Estimates for ideal, clean interfaces

Q: What does estimated r2SCAN+rVV10 give for Sn (100) [I41/amd]/Au (110) [Fm-3m]?
A: The interface separation energy is 1.86 J m⁻².

Q: What does estimated r2SCAN+rVV10 give for Nb21S8 (110) [I4/m]/Tm (10-10) [P63/mmc]?
A: The interface separation energy is 3.18 J m⁻².

Q: What does estimated r2SCAN+rVV10 give for Pnma NiGe(001) on P4/mmm TiAl(110)?
A: The interface separation energy is 2.83 J m⁻².

Task: estimate the estimated r2SCAN+rVV10 result for I-4 Ni3P(100) on Pm-3m TiIr3(100).
Answer: interface separation energy 4.44 J m⁻²

Q: What does estimated r2SCAN+rVV10 give for PrB6 (111) [Pm-3m]/CaNb2O4 (010) [Pbcm] (remark: this method failed a lab check: work of separation)?
A: The interface separation energy is 1.35 J m⁻².

Q: What does estimated r2SCAN+rVV10 give for Fm-3m Ni(100) on Fm-3m MnO(100) (remark: this method failed a lab check: work of separation)?
A: The interface separation energy is 1.6 J m⁻².

Task: estimate the estimated r2SCAN+rVV10 result for the V2O5 (001) (shcherbinaite type)–Mo (110) interface (remark: this method failed a lab check: a work of adhesion's change between two substrates).
Answer: work of interfacial separation per unit area 2.48 J m⁻²

Q: What does estimated r2SCAN+rVV10 give for the Sr-ended SrHfO3 (010) (orthorhombic perovskite type)–Ce (111) interface (remark: this method failed a lab check: a work of adhesion's change between two substrates)?
A: The work of interfacial separation per unit area is 1.32 J m⁻².

Q: What does estimated r2SCAN+rVV10 give for R-3m PdCoO2(01-15) on Pm-3m RuAl(110)?
A: The interface separation energy is 3 J m⁻².

Task: estimate the estimated r2SCAN+rVV10 result for Nb3Pt (111) [Pm-3n]/Cr5B3 (112) [I4/mcm].
Answer: interface separation energy 5.17 J m⁻²

Q: What does estimated r2SCAN+rVV10 give for NbC (100) [Fm-3m]/FeAl3Si2 (110) [Pbcn]?
A: The interface separation energy is 2.53 J m⁻².

Q: What does estimated r2SCAN+rVV10 give for Im-3m W(111) on Fm-3m PtSn2(111)?
A: The interface separation energy is 3.4 J m⁻².

Q: What does estimated r2SCAN+rVV10 give for R-3m PtCoO2(0001) on R-3c InF3(11-20) (remark: this method failed a lab check: work of separation)?
A: The interface separation energy is 2.46 J m⁻².

Task: estimate the estimated r2SCAN+rVV10 result for Pm-3n Nb3Au(111) on Fm-3m Th(111).
Answer: interface separation energy 3.24 J m⁻²

Task: estimate the estimated r2SCAN+rVV10 result for SiC (100) [F-43m]/Rb2CaH4 (001) [I4/mmm].
Answer: interface separation energy 2.2 J m⁻²

Task: estimate the estimated r2SCAN+rVV10 result for RuAl (100) [Pm-3m]/MoGe2 (001) [Pnma].
Answer: interface separation energy 5.5 J m⁻²

Q: What does estimated r2SCAN+rVV10 give for LaSn3 (110) [Pm-3m]/ZrRu (110) [Pm-3m]?
A: The interface separation energy is 3 J m⁻².

Q: What does estimated r2SCAN+rVV10 give for Gd2BiO2 (001) [I4/mmm]/CdO (100) [Fm-3m] (remark: this method failed a lab check: work of separation)?
A: The interface separation energy is 2.52 J m⁻².

Task: estimate the estimated r2SCAN+rVV10 result for Sc3InN (111) [Pm-3m]/W (111) [Pm-3n].
Answer: interface separation energy 4.07 J m⁻²

Task: estimate the estimated r2SCAN+rVV10 result for PtIn2 (110) [Fm-3m]/Ca3PN (110) [Pm-3m] (remark: this method failed a lab check: work of separation).
Answer: interface separation energy 1.54 J m⁻²

Task: estimate the estimated r2SCAN+rVV10 result for Co2FeAl (111) [Fm-3m]/YB4 (110) [P4/mbm].
Answer: interface separation energy 4.22 J m⁻²

Task: estimate the estimated r2SCAN+rVV10 result for Pt3Ge (112) [I4/mcm]/PtGe (001) [Pnma].
Answer: interface separation energy 2.81 J m⁻²

Q: What does estimated r2SCAN+rVV10 give for P4/mmm TaRu(101) on F-43m InSb(111)A (remark: this method failed a lab check: work of separation)?
A: The interface separation energy is 2.25 J m⁻².

Task: estimate the estimated r2SCAN+rVV10 result for Mo5Ge3 (110) [I4/mcm]/Ti (10-10) [P63/mmc].
Answer: interface separation energy 4.3 J m⁻²